A fitted model's guesses for possibly hypothetical materials (not first-principles results):

ML-r²SCAN run on Al₉Co₂Mg (P6/mmm), (202̄1)-oriented surface finished: work function = 4.21 eV
ML-r²SCAN+rVV10 run on trigonal PdTe₂(0001)/cubic AlAs(110) junction (remark: this method failed a lab check) finished: work of separation = 0.50 J/m²
an ML model of a dielectric-dependent hybrid + SOC run on Ba₀.₅Sr₀.₅Hf₀.₂₅Sn₀.₇₅O₃/BaSn₀.₇₅Ge₀.₂₅O₃, pseudomorphic on CaZrO₃(001) (remark: this method failed a lab check) finished: hole barrier from the first layer into the second = -0.23 eV
ML-r²SCAN with HSE06 band edges run on RhBi in contact with 3C-SiC(110) (remark: this method failed a lab check) finished: electron barrier = 0.73 eV
ML-HSE06 run on SSeW (P2₁/c), vacancy on the Se sublattice (V_Se) (remark: further charges may be stable) finished: transition level above valence band (0/-1) = 1.16 eV
ML-HSE06 + SOC run on In0.625Ga0.375As0.4375P0.5625/AlAs on GaAs0.375P0.625(001) (remark: this method failed a lab check) finished: hole barrier from the first layer into the second = 0.46 eV
ML-r²SCAN run on Be₄Mn₂Ti (I4/mmm), (001)-oriented surface finished: surface energy = 2.39 J/m²
ML-r²SCAN run on Bi₂Cu₂O₂SSe (P4mm), neutral vacancy on the S sublattice (V_S), S-rich growth conditions finished: formation energy = 2.48 eV
ML-r²SCAN run on Si₀.₅₇Y₀.₃Mg₀.₁₃O₀.₂₉N₀.₉₆ glass (remark: a learned potential made the glass) finished: static dielectric constant = 13.2
ML-r²SCAN+U run on Ca5Co2Sc2O12 (C2) finished: bulk modulus = 130 GPa
ML-r²SCAN run on Fe₇₄B₂₁P₅ glass (at.%) (remark: a learned potential made the glass) finished: formation energy = -0.02 eV/atom
ML-r²SCAN+rVV10 run on Al₂O₃–SiO₂–SrO glass (43.9 mol% Al₂O₃, 28.8 mol% SiO₂, 27.3 mol% SrO) (remark: a learned potential made the glass) finished: formation energy = -3.22 eV/atom